Surrogate-model predictions

| Crystal | Method | Remark | Ideal work of separation [J m⁻²] |
|---|---|---|---|
| I41/amd LuPO4(100) on I41/amd HfSiO4(100) | ML-estimated r2SCAN+rVV10 | - | 2.36 |
| I41/a SrMoO4(001) on Cmc21 Ca3Ti2O7(100) | ML-estimated r2SCAN+rVV10 | - | 1.14 |
| ZrRu(110) deposited on MnPd(101) | ML-estimated r2SCAN+rVV10 | - | 3.62 |
| P63/mcm Y5Ge3(0001) on Pnma Co2Si(101) | ML-estimated r2SCAN+rVV10 | - | 3.27 |
| Ta(110) deposited on Ca<sub>4</sub>P<sub>2</sub>O(101) | ML-estimated r2SCAN+rVV10 | this method failed a lab check: work of separation | 1.84 |
| NbPd<sub>3</sub>(101) deposited on TaSe<sub>3</sub>(001) | ML-estimated r2SCAN+rVV10 | - | 2.53 |
| AlGa<sub>3</sub>N<sub>4</sub>(010) [wurtzite (11-20)] deposited on BiO<sub>2</sub>(100) | ML-estimated r2SCAN+rVV10 | - | 1.37 |
| PtTe(0001) deposited on Ca<sub>3</sub>PN(100) | ML-estimated r2SCAN+rVV10 | this method failed a lab check: work of separation | 0.95 |